crystal	symmetry	system	method	valence band maximum below the vacuum level [eV]
K3Rb3CdTe2O8	P21/c	(12-1) surface, from the bulk band edges	ML-HSE06	4.84